Crystal; Space group; Theory; Result
Zr2Mo3WO16; P6_3mc; ML-r2SCAN meta-GGA; hole mass 9.5 m_0
K2UReO6; I4/mmm; ML-r²SCAN+U; hole mass 1.97 m_0
Zn7In2CoMo2O14; R3m; ML-r²SCAN+U; hole mass 5.4 m_0
Ca2Ti2SnO8; C2/m; ML-r2SCAN meta-GGA; hole mass 3.7 m_0
Y2In7GaO15; P6_3mc; ML-r2SCAN meta-GGA; hole mass 5.7 m_0
Cs3Ge2Cl7; I4/mmm; ML-r²SCAN+rVV10; hole mass 0.182 m_0
HgMnF4; R-3m; ML-r²SCAN+U+rVV10; hole mass 5.3 m_0
MgMnTe2; P-4m2; ML-r²SCAN+rVV10; hole mass 1.44 m_0
CrPaTiO6; P-31c; ML-r²SCAN+U; hole mass 5.2 m_0
B2O2S; Cm; ML-r²SCAN+rVV10; hole mass 1.53 m_0
LaAcCuO4; I4mm; ML-r2SCAN meta-GGA; hole mass 0.62 m_0
Ca(H2SO4)2(HSO4)2; P2_1/c; ML-r²SCAN+rVV10; hole mass 18.9 m_0
AlP3O6N2; P-1; ML-r2SCAN meta-GGA; hole mass 4.1 m_0
RbMgSe4; C2/c; ML-r²SCAN+rVV10; hole mass 1.55 m_0
Na3Ta3O6(AsO4)2; P2_1/c; ML-r2SCAN meta-GGA; hole mass 6.9 m_0
SrSnB12; Fm-3m; ML-r2SCAN meta-GGA; hole mass 0.35 m_0
GaBi2TeS2F18; P222_1; ML-r2SCAN meta-GGA; hole mass 8.8 m_0
H37C30Br2N11; P2_1/c; ML-r2SCAN meta-GGA; hole mass 11.2 m_0
AgNpO2(SO3); P2_1/c; ML-r2SCAN meta-GGA; hole mass 33 m_0
BaBeW2O8; I-4m2; ML-r2SCAN meta-GGA; hole mass 4.0 m_0
Fr2KScCl6; Fm-3m; ML-r²SCAN+rVV10; hole mass 3.20 m_0
Na2AgHgF8; P-1; ML-r2SCAN meta-GGA; hole mass 12.1 m_0
Ta3SBr7; P3m1; ML-r²SCAN+rVV10; hole mass 7.7 m_0
K3RbZn6Si2As6N2; P-1; ML-r2SCAN meta-GGA; hole mass 0.61 m_0
ScAgSeS; P2_1; ML-r2SCAN meta-GGA; hole mass 0.57 m_0
CaMg14CoO16; Pmmm; ML-r²SCAN+U; hole mass 10.2 m_0
GeAg4O8; C2/m; ML-r²SCAN+U; hole mass 2.81 m_0
Tl2OsBr6; I4/mmm; ML-r²SCAN+rVV10; hole mass 2.93 m_0
SrC12N4F10Cl2; P-1; ML-r²SCAN+rVV10; hole mass 6.3 m_0
ZnBeS2; P4_12_12; ML-r²SCAN, averaged at 300 K, over all directions; avg. mh* 1.02 m_0
strontium orthoborate; Pnnm; ML-r2SCAN meta-GGA; hole mass 2.61 m_0
V(N4O4)F·2H2O; P21/c; ML-r²SCAN+U+rVV10; hole mass 8.4 m_0